compound	symmetry	system	method	formation energy [eV]
Al5CoSiGe5P	Cmmm	neutral germanium vacancy, Ge-rich limit	ML-GGA-PBEsol	1.6
Ba4Hf3O10	I4/mmm	neutral Hf vacancy, Hf-rich	ML-r²SCAN	16.3
Cu8SiSe6	Pmn21	neutral selenium vacancy, Se-rich limit	ML-r2SCAN+rVV10	2.1
Ag2CaSiS4	Pc	neutral S vacancy, S-rich	ML-r²SCAN	2.5
Ti6SnPt3SeO22	P42/mnm	neutral oxygen vacancy, O-rich limit	ML-r²SCAN	2.1
Fr3WH7	Fmm2	neutral W vacancy, W-rich	ML-r²SCAN	2.3
Tb3Al2Ga6Pd3	C2/m	neutral palladium vacancy, Pd-rich limit	ML-r²SCAN	2.1
Sr3Sn2S5	P-1	neutral sulfur vacancy, S-rich limit	ML-r2SCAN+rVV10	3.4
Np8N	P42/mnm	neutral nitrogen vacancy, N-rich limit	ML-r²SCAN	3.7
Cr3CoTeS8	R-3m	neutral sulfur vacancy, S-rich limit	ML-r²SCAN	1.2
Y10Ge2Bi2N5	P63/mmc	neutral N vacancy, N-rich	ML-r²SCAN	4.5
AcLa3Ti7O19	R-3m	neutral lanthanum vacancy, La-rich limit	ML-r2SCAN+U	4.4